Surrogate-model predictions for materials that may not exist

Rb₆SCl₄ (R-3c) by ML-r2SCAN meta-GGA => heat of formation -1.92 eV per atom
amorphous indium silicon gallium oxide (Si/(In+Si+Ga) = 0.13, Ga/(In+Si+Ga) = 0.09) by ML-r2SCAN+rVV10 (remark: a learned potential made the glass) => gravimetric density 6.20 g/cm³
BeSe(110) on a RuSi(110) substrate by ML-r2SCAN+rVV10 with HSE06 band edges => valence-band edge of the film above that of the substrate -1.35 eV
Zn₂SiTe₄ (Pmn2₁), (100) facet by ML-r2SCAN+rVV10 => surface energy per unit area 0.38 J/m²
YAl0.25In0.75O3/PbHfO3 on PbHfO3(001) by an ML model of a dielectric-dependent hybrid with spin–orbit coupling (remark: this method failed a lab check) => valence-band edge of the first layer above that of the second layer -0.71 eV
Mo4NP2 (Pbam), (201) surface by ML-r2SCAN meta-GGA => E_vac − EF 4.42 eV
InAsP (P content 43.75%)/In₀.₅₆₂₅Al₀.₄₃₇₅As₀.₆₈₇₅Sb₀.₃₁₂₅ on a (110) InP substrate by ML-HSE06 with spin–orbit coupling (remark: this method failed a lab check) => valence-band edge of the first layer above that of the second layer -0.34 eV
BaTaNbSe₄ (Pbcm), temperature: 300 by ML-r2SCAN meta-GGA => κL (avg., isotopically pure, 300 K, r2SCAN-BTE) 3.7 W m-1 K-1
Si₃Ni₂Sb₆Pt₃ (P3₁) by ML-r2SCAN+rVV10 => plasma frequency 2.75 eV
Ba₂BLuGa₂O₈ (P2₁) by ML-r2SCAN meta-GGA => rigidity modulus 50 GPa
KNi₂Au₃ (P6/mmm), (10-11) facet by ML-r2SCAN+rVV10 => E_vac − EF 3.90 eV
Mg4SnB2 (Cm) by ML-r2SCAN meta-GGA => estimated band gap Eg 0.00 eV
Tl₈Hg₆Se₁₁ (Cm), (110) facet by ML-r2SCAN+rVV10 => surface energy per unit area 0.32 J/m²
MgAu₂In (Fm-3m), (100) facet by ML-RPBE => ΔE_H (RPBE) 0.24 eV
Ca₂Ta₂O₇ (C2/m), Mg dopant on a Ca site (Mg_Ca) by ML-r2SCAN with HSE06 band edges (remark: further charges may be stable) => (+/0) thermodynamic transition level above the valence band edge 1.05 eV
Sr₃Mn on Al₂O₃ by ML-r2SCAN meta-GGA (remark: a learned potential made the glass; this method failed a lab check) => effective workfunction Φ_eff 3.29 eV
Nb₅Ti₇ (Pmm2) by ML-r2SCAN meta-GGA => bulk modulus B 133 GPa
KICl₂ (Pnma), (012) facet, from the bulk band edges by ML-r2SCAN+rVV10 => ionization potential 6.41 eV
LaAlO₃/BiAl₀.₇₅Ga₀.₂₅O₃ on a (001) LaInO₃ substrate by an ML model of a dielectric-dependent hybrid with spin–orbit coupling (remark: this method failed a lab check) => valence-band edge of the first layer above that of the second layer -0.52 eV
amorphous As24Sb21Se31Te24 by ML-r2SCAN+rVV10 (remark: a learned potential made the glass) => Young's modulus 18.7 GPa
Al₃Pt (Pnma), (010) facet by ML-RPBE => ΔE_S (RPBE) -1.93 eV
MgInSbS (Pna2₁), neutral S vacancy defect (Vac_S), S-rich by ML-r2SCAN meta-GGA => E_f 3.69 eV
ZnWO4 (I41/a), (112) surface by ML-r2SCAN meta-GGA => surface energy per unit area 0.58 J/m²
CrTi₂O₇ (P-3), (01-13) facet by ML-r2SCAN+rVV10 => ionization potential 8.30 eV
Ru₆W₅Mn (Immm) by ML-r2SCAN meta-GGA => heat of formation -0.02 eV per atom
FePO3 (P21/c) by ML-r2SCAN meta-GGA => rigidity modulus 37.0 GPa
PbTc on Al₂O₃ by ML-r2SCAN meta-GGA (remark: a learned potential made the glass; this method failed a lab check) => effective workfunction Φ_eff 4.11 eV
P4/nmm ZrSiSe(001) on Pnma TlAgTe(100) by ML-r2SCAN+rVV10 with HSE06 band edges (remark: this method failed a lab check) => Schottky barrier to the conduction band 0.80 eV
Zr₆Rh₅Cu (Immm), (010) facet by ML-r2SCAN meta-GGA => E_vac − EF 3.87 eV
La₅Al₂V₁₀Ga₃O₄₀ (P-1) by ML-r2SCAN meta-GGA => bulk modulus B 100 GPa
CaHfO₃/SrSnO₃ on a (001) SrTiO₃ substrate by an ML model of a dielectric-dependent hybrid with spin–orbit coupling (remark: this method failed a lab check) => conduction-band edge of the second layer above that of the first layer -2.47 eV
Nb₅N₆ (P6₃/mcm), (10-10) facet by ML-r2SCAN meta-GGA => surface energy per unit area 2.39 J/m²